Approximate values: calculated results with some random noise added.

Approximate hybrid DFT (HSE06) puts the transition level below conduction band (+1/0) for Zr-site Sc paired with Zr-site Nb in monoclinic zirconia (P21/c) at 4.41 eV.
In the approximate hybrid DFT (HSE06) description of Tl in place of Ge or Si at the interface of Ge on Si(001) (1.69×10¹⁴ per cm²), the partition energy (inside Ge less inside Si) is -0.68 eV.
We report the approximate hybrid DFT (HSE06) segregation energy (from the interior of Al0.25Ga0.75As) for P in place of As at the interface of Al0.25Ga0.75As on GaAs(001) (1.56×10¹⁴ per cm²) as about 0.0 eV.
Going by approximate hybrid DFT (HSE06), the metastable transition level below conduction band (-4/-5) for a H interstitial paired with a Zr monovacancy in HZO (HfZrO4) (Pc, modeled as an ordered alloy) (remark: v_Zr–H_i(-5) may not be converged) should be 0.62 eV.
The valence offset (film less substrate) for HfZrO4(001) (P-1) [baddeleyite (001)] on top of SrSb2O6(10-12) (P-31m), according to approximate r2SCAN+rVV10 with HSE06 band edges, is 0.91 eV.
The binding energy (positive if they attract) (Si_Hf(0) + F_i(-1) → Si_Hf–F_i(-1)) obtained with approximate PBE0 for Si on Hf's site next to interstitial F in monoclinic HfO2 (P21/c) (remark: Si_Hf–F_i can rearrange into a lower defect; F_i can rearrange into a lower defect) is 0.40 eV.
The short answer is that the approximate r2SCAN with HSE06 band edges electron barrier for WIr3 on CdS(000-1) (remark: this method failed its lab check) is about 0.5 eV.
As for indium substituted for aluminum or gallium at the interface between Al0.25Ga0.75N and the GaN(0001) substrate (2.85×10¹⁴ atoms/cm²), the shift of the band offsets (Al0.25Ga0.75N less GaN) with approximate DFT (r2SCAN) comes out at -0.1 eV.
